Machine-learning estimates, not calculations

Crystal; Theory; Remark; Work of separation W_sep [J m-2]
NiAs (10-11) deposited on MgCN2 (01-12); ML-predicted r2SCAN+rVV10; this method failed a lab check: work of separation; 0.75
V2B3 (111) deposited on AuBr (001); ML-predicted r2SCAN+rVV10; this method failed a lab check: work of separation; 0.64
Ti3InN (100) deposited on NbIr3 (100); ML-predicted r2SCAN+rVV10; -; 5.24
WB (112) deposited on MgSe2 (100); ML-predicted r2SCAN+rVV10; this method failed a lab check: work of separation; 1.46